ML-r2SCAN predicts that glassy Co$_{72}$Hf$_{20}$Ta$_8$ (remark: a learned potential made the glass) has a dens. of 11.6 g/cm3. ML-r2SCAN predicts that the (301) facet of tetragonal Cr1 Fe1 Ta1 V3 (space group P4/mbm) has a γ$_{surf}$ of 2.9 J/m^2. ML-r2SCAN gives tetragonal Al2 Fe1 Ru3 (space group P4/mmm) a bulk modulus B of 231 GPa. ML-r2SCAN+rVV10 with HSE06 band edges gives PbI$_2$(0001) [P6$_3$mc] [4H polytype] grown on Sr$_2$NI(0001) [R$\bar{3}$m] a hole barrier from PbI$_2$ into Sr$_2$NI of -0.6 eV.